These calculated values have been blurred a little, so none is exact.

For the (+4/0) thermodynamic transition level above the valence band edge for the (C_{N}–Ca_{Al}) defect complex in wurtzite AlN (remark: C_N–Ca_Al(+4) may not be converged), the approximate PBE0 value is about 1.34 eV.
The table lists the approximate HSE06 (+1/-1) thermodynamic transition level above the valence band edge for the (In_{Ga}–H_{i}) defect complex in beta-Ga2O3 (remark: at or just beyond a band edge in HSE06) as 4.80 eV.
System: the (N_{O}–Sr_{Zr}) defect complex in baddeleyite (O2Zr) (remark: N_O–Sr_Zr(0) has rearranged away from the named sites; the host may rearrange around N_O–Sr_Zr(0)); functional: approximate PBE0; (+2/0) thermodynamic transition level above the valence band edge: 2.9 eV.
In this work, the (+1/0) thermodynamic transition level above the valence band edge for the (Al_{In}–N_{O}) defect complex in bixbyite In2O3 (Ia-3) at the approximate PBE0 level is 2.2 eV.
For the (La_{Ca}–Va_{F}) defect complex in CaF2 (Fm-3m) (remark: La_Ca–v_F(+2) is lower with its parts further apart), the (+2/+1) thermodynamic transition level above the valence band edge at the approximate HSE06 level of theory is 6.73 eV.
System: Au_{Si} in diamond cubic Si (Fd-3m); functional: approximate r2SCAN; (0/-1) thermodynamic transition level above the valence band edge: about 0.86 eV.
If you need the (-1/-2) thermodynamic transition level above the valence band edge for the (Si_{Hf}–Zr_{Hf}) defect complex in baddeleyite-type HfO2 (remark: some electrons of Si_Hf–Zr_Hf(-2) may be the host's own), approximate PBE0 gives 5.71 eV.
The approximate HSE06 functional places the (0/-2) thermodynamic transition level above the valence band edge for the (Ga_{Si}–H_{i}) defect complex in quartz (O2Si) (P3_221) at 6.44 eV.
For B on Ga's site next to C on N's site in wurtzite GaN (P63mc), we find the approximate HSE06 (0/-1) thermodynamic transition level above the valence band edge to be 0.70 eV.
If approximate HSE06 is used for the (In_{Ga}–H_{i}) defect complex in wurtzite GaN, the resulting (+1/-1) thermodynamic transition level above the valence band edge is about 2.94 eV.
Applied to the (C_{Si}–Li_{i}) defect complex in alpha-quartz O2Si (remark: C_Si–Li_i can rearrange into a lower defect), approximate PBE0 gives the (0/-1) thermodynamic transition level above the valence band edge as 6.47 eV.
At the approximate PBE0 level, the (-2/-4) thermodynamic transition level above the valence band edge for the (Ge_{Si}–Mg_{Si}) defect complex in β-N4Si3 (P6_3/m) (remark: Ge_Si–Mg_Si(-2) is lower with its parts further apart; Ge_Si–Mg_Si(-4) has rearranged away from the named sites; some electrons of Ge_Si–Mg_Si(-4) may be the host's own; Ge_Si–Mg_Si(-4) may not be converged) is about 5.49 eV.
Evaluating the (+2/0) thermodynamic transition level above the valence band edge for the (Ca_{Hf}–S_{O}) defect complex in baddeleyite-type HfO2 with approximate PBE0 gives about 1.9 eV.
Modelling the (Na_{Ca}–Va_{Ca}) defect complex in CaF2 (Fm-3m) (remark: Na_Ca–v_Ca(-3) may not be converged) with approximate r2SCAN, one finds that the (-2/-3) thermodynamic transition level above the valence band edge is 2.1 eV.
This section concerns the (Va_{Hf}–Va_{O}) defect complex in m-HfO2 (remark: v_Hf–v_O(-4) may not be converged), whose (-3/-4) thermodynamic transition level above the valence band edge in approximate HSE06 is about 5.34 eV.
When the (C_{O}–Si_{Ga}) defect complex in beta-Ga2O3 (C2/m) is treated with approximate HSE06, the (0/-1) thermodynamic transition level above the valence band edge is 3.9 eV.
The approximate r2SCAN result for the (-1/-2) thermodynamic transition level above the valence band edge of the (Nb_{Zr}–Si_{Zr}) defect complex in monoclinic O2Zr (P2_1/c) (remark: some electrons of Nb_Zr–Si_Zr(-2) may be the host's own) is about 4.5 eV.
